Machine-learning estimates for known or invented materials:

At the ML-DFT-r2SCAN level, MoIr deposited on ZnTe(110) shows an interface energy of 1.54 J/m².
According to ML-DFT-r2SCAN, Ba and Hf on each other's sites in BaHfSe3 [Pnma] (charge: 0) has an energy to exchange two nearby atoms of 3.70 eV.
According to ML-DFT-HSE06, FPdV [Pmn2₁, #31] has an estimated band gap of 0.00 eV.
According to ML-DFT-r2SCAN, a (201)-oriented Cd₇GeHg₈O₁₆ surface [C2/m, #12] has a work function of 4.26 eV.
According to ML-DFT-HSE06, AlAsGe₂Si₂ [P3m1, #156] (remark: without LO-TO splitting) has a highest zone-center phonon of 467 cm-1.
At the ML-r2SCAN+rVV10 level, cubic CaS(100)/tetragonal In(110) (remark: this method failed a lab check) shows a work of separation of 0.53 J/m².
According to ML-r2SCAN+rVV10, GePtSe₃ [C2/m, #12] has an electron effective mass of 0.36 m_e.
At the ML-DFT-r2SCAN level, α-strontium pyrophosphate (at 300 K) shows an isotopically pure lattice thermal conductivity of 1.61 W/(m K).